Surrogate-model predictions

1. silicon, one Fe atom in an interstitial position next to a single H interstitial: ML-estimated HSE06 binding energy (positive if they attract) (Fermi level at mid-gap) 1.07 eV
2. ferroelectric orthorhombic HfO2, oxygen interstitial beside a manganese interstitial: ML-HSE06 pair binding energy for a Fermi level at the host's own trapped hole's level -1.5 eV
3. beta-Si3N4, complex of a beryllium atom at an interstitial site and an extra, interstitial iron atom: ML-estimated HSE06 binding energy when E_F lies at the valence band's top -1.8 eV
4. 2H-WS2, nearest-neighbor pair of a missing W atom and a Zr atom occupying a W site: surrogate HSE06 complex binding energy, Zr_W(0) + v_W(0) → Zr_W–v_W(0) 1.12 eV
5. Hf0.5Zr0.5O2 in hafnia's polar orthorhombic form, with Hf and Zr in alternate (001) planes, nearest-neighbour configuration of the Be_Hf substitutional defect and a single Re atom replacing Zr: estimated HSE06 E_B (neutral) 4.97 eV
6. diamond, As_C-Mn_i pair: ML-predicted HSE06 binding energy (positive if they attract) (As_C(+1) + Mn_i(0) → As_C–Mn_i(+1)) 0.9 eV
7. hexagonal BN, Be at a B site paired with Na substituting for B: estimated HSE06 binding energy (positive if they attract) (between neutral defects) 1.75 eV
8. corundum (Al2O3), first-neighbour pair formed by Li occupying one Al site and substitutional Li on the Al site: surrogate HSE06 binding energy evaluated at the conduction band's bottom -1.89 eV
9. β-Ga2O3, complex of an iron atom occupying a gallium site and a titanium atom occupying a gallium site: surrogate HSE06 E_B (neutral) 0.29 eV
10. bixbyite In2O3 (space group Ia-3), complex of magnesium in place of one indium atom and a chlorine atom at an interstitial site: ML-HSE06 binding energy (positive if they attract) (Fermi level at mid-gap) 0.92 eV
11. rutile TiO2 (space group P42/mnm), complex of S in place of one O atom and a Be_i interstitial: ML-HSE06 complex binding energy, S_O(+4) + Be_i(+2) → S_O–Be_i(+6) -0.17 eV
12. wurtzite ZnO (space group P63mc), F substituting for O and Nb on the Zn sublattice side by side: surrogate HSE06 Fermi-level-dependent binding energy at the conduction band's bottom -0.64 eV
13. rutile GeO2, interstitial Fe beside Hf replacing a Ge atom: ML-HSE06 fixed-charge binding energy for Hf_Ge(0) + Fe_i(+3) → Hf_Ge–Fe_i(+3) 0.22 eV
14. zinc-blende InP, nearest-neighbor pair of a Si_In substitution and a Ge_In substitution: ML-HSE06 binding energy, neutral complex from neutral partners -0.34 eV
15. cubic BAs (space group F-43m), Ti_B-Mn_i complex: ML-estimated HSE06 binding energy for Ti_B(0) + Mn_i(+1) → Ti_B–Mn_i(+1) 0.57 eV
16. tetragonal SrTiO3, indium in place of one strontium atom paired with tungsten at a strontium site: estimated HSE06 defect-pair binding energy for In_Sr(0) + W_Sr(-1) → In_Sr–W_Sr(-1) 0.24 eV